ZrNb$_{7}$Fe$_{8}$Ge$_{7}$Sb (space group R3m) by ML-r2SCAN → r2SCAN gap without the coupling 0.5 eV
C2H2AgN7I4 (space group No. 19) by ML-r2SCAN → r2SCAN gap without the coupling 2.1 eV
Ba$_{3}$Sr$_{3}$Bi$_{4}$Te$_{2}$S$_{18}$ (space group C2) by ML-r2SCAN → r2SCAN gap without the coupling 1.6 eV
C$_{18}$H$_{13}$I (space group P-1) by ML-r2SCAN → r2SCAN gap without the coupling 2.9 eV
Si$_{24}$O$_{47}$ (space group P2) by ML-r2SCAN → r2SCAN gap without the coupling 4.1 eV
CeCdVO$_{5}$ (space group C2/c) by ML-r2SCAN → r2SCAN gap without the coupling 0.5 eV
Am$_{4}$Si$_{3}$O$_{12}$ (space group P2$_{1}$/c) by ML-r2SCAN → r2SCAN gap without the coupling 0.6 eV
ZnHfCl$_{6}$ (space group P-31c) by ML-r2SCAN → r2SCAN gap without the coupling 4.3 eV
Ba$_{2}$InRhO$_{5}$ (space group R-3m) by ML-r2SCAN → r2SCAN gap without the coupling 1.5 eV
Mn$_{2}$WO$_{4}$ (space group P-1) by ML-r2SCAN → r2SCAN gap without the coupling 0.6 eV
RbKSc$_{2}$Cl$_{8}$ (space group P-1) by ML-r2SCAN → r2SCAN gap without the coupling 4.3 eV
Rb$_{2}$Pd(NO$_{2}$)$_{2}$F$_{2}$ (space group Cmce) by ML-r2SCAN → r2SCAN gap without the coupling 2.0 eV
N2F4O6P2Sn2 (space group P21/c) by ML-r2SCAN → r2SCAN gap without the coupling 3.0 eV
Ra$_{3}$Ga$_{2}$Te$_{6}$ (space group C2/c) by ML-r2SCAN → r2SCAN gap without the coupling 1.6 eV
O$_{36}$H$_{36}$N$_{2}$Si$_{2}$ (space group P-1) by ML-r2SCAN → r2SCAN gap without the coupling 2.9 eV
Fr$_{4}$Rb$_{6}$Li$_{6}$Mg$_{3}$Br$_{22}$ (space group I4$_{1}$/a) by ML-r2SCAN → r2SCAN gap without the coupling 4.6 eV
Cs$_{3}$Er$_{2}$Br$_{9}$ (space group R-3c) by ML-r2SCAN (remark: 4f levels left out) → r2SCAN gap without the coupling 4.6 eV
SrCuBr$_{3}$ (space group P2$_{1}$/c) by ML-r2SCAN → r2SCAN gap without the coupling 2.7 eV
InAlCl6 (space group Cm) by ML-r2SCAN → r2SCAN gap without the coupling 4.0 eV
P$_{6}$H$_{6}$Se$_{5}$ (space group P2$_{1}$/c) by ML-r2SCAN → r2SCAN gap without the coupling 2.1 eV
La$_{9}$Sc$_{7}$O$_{24}$ (space group P-1) by ML-r2SCAN → r2SCAN gap without the coupling 4.2 eV
Sr2GeSe4 (space group I41md) by ML-r2SCAN → r2SCAN gap without the coupling 1.9 eV
CsAgCeCl$_{6}$ (space group P-31c) by ML-r2SCAN → r2SCAN gap without the coupling 0.9 eV
Zn2SnRhO6 (space group C2/m, #12) by ML-r2SCAN → r2SCAN gap without the coupling 0.4 eV